Estimates, from a fitted model

For each compound: ML-estimated Debye temperature [kelvins]; ML-estimated enthalpy of formation ΔH_f [eV atom⁻¹]; ML-estimated heat conductivity [W/(m K)]
Al5O2 590 -1.4 15.0
Tl3CaAs 124 -0.38 9.4
Eu0.92Ni4P5.67Cu6.33 318 -0.45 11.4
LaO3P 386 -3.2 3.21
CeF2Sb2 237 -2.4 3.62
NbZn 390 -0.16 28.8
W0.28Mo0.72Se2 250 -0.74 24.4
NaAl0.98Ga0.02Si 376 -0.19 4.05
OCuP 341 -0.9 3.51
Ba0.53Eu0.47Pb3 127 -0.48 10.3
CoGa8Zr2 359 -0.48 22.9
Co0.46Zn0.54 376 -0.10 32.2
PdGe2 257 -0.34 24.6
CaSiPt3 239 -0.9 19.5
La3Co4Sn9.75Ge3.25 273 -0.43 14.7
Ni(SbS2)2 219 -0.37 1.51
Pd0.75Sn0.25Cl2 165 -0.78 1.67
PrGe12Rh4 289 -0.43 5.6
Ta0.99Hf0.01 253 -0.04 56
WSi 491 -0.24 28.1
Ca4SbPO 366 -1.8 1.78
PbPd2Nd 172 -0.77 10.5
La3Ni1.85B2Hg0.15N2.9 (No. 139) 321 -1.1 12.8
DyAuSi 296 -0.8 6.9